# Estimates from a network trained on simulations for known or invented materials (not simulated directly)

1. MgTi2 (P6_3/mmc): ML-DFT-r2SCAN elastic modulus c44 39.8 GPa
2. Mn4WSc5 (P4/mmm): ML-DFT-r2SCAN elastic modulus c44 50.8 GPa
3. Rh2Pt8AgNi2Cu (R3m): ML-DFT-r2SCAN elastic modulus c44 68.4 GPa
4. La7Y6Ag3RuRh5 (Fm-3m): ML-DFT-r2SCAN elastic modulus c44 19.8 GPa
5. Pd3PtZr2HfAs4 (Cmm2): ML-DFT-r2SCAN elastic modulus c44 53.2 GPa
6. Ag3Ni2 (R-3m): ML-DFT-r2SCAN elastic modulus c44 36.4 GPa
7. Cs4O3 (P2_1/m): ML-r²SCAN+rVV10 elastic modulus c44 7.9 GPa
8. SrZn(WO3)2 (P21): ML-DFT-r2SCAN elastic modulus c44 58.9 GPa
9. SrZr(AsO4)2 (C2/m): ML-DFT-r2SCAN elastic modulus c44 40.8 GPa
10. ZnCdHg2Te4 (I-42m): ML-r²SCAN+rVV10 elastic modulus c44 21.2 GPa
11. Zn4Cu3CsY2 (P-4m2): ML-DFT-r2SCAN elastic modulus c44 14.2 GPa
12. C9H14BrNO (Cc): ML-r²SCAN+rVV10 elastic modulus c44 4.7 GPa